Surrogate-model predictions

We ran ML-r²SCAN+rVV10 on ErMg(111)/ScB12(111) and found that its W_sep is 4.76 J m⁻².
We ran ML-r²SCAN+rVV10 on the Pb(111)/B-terminated AlB2(0001) interface (remark: this method has passed no lab check, and failed one on pairs that react) and found that its W_sep is 1.33 J m⁻².
When R-3 Pd20Te7(01-12) on I-42m Ag2ZnSnS4(110) is calculated with ML-r²SCAN+rVV10 (remark: this method failed a lab check: work of separation), the W_sep is 1.25 J m⁻².
We ran ML-r²SCAN+rVV10 on MoGe2(100)/Cu3Al(001) and found that its W_sep is 2.81 J m⁻².
When Pb(111)/Ni2Si(001) is calculated with ML-r²SCAN+rVV10, the W_sep is 2.09 J m⁻².
We ran ML-r²SCAN+rVV10 on PtSe2(0001)/Si(111) (remark: this method failed a lab check: work of separation) and found that its W_sep is 1.65 J m⁻².
When TaSe3(10-1)/Ti2C(111) is calculated with ML-r²SCAN+rVV10, the W_sep is 2.99 J m⁻².
When Y2C(10-14)/Tc(10-10) is calculated with ML-r²SCAN+rVV10, the W_sep is 3 J m⁻².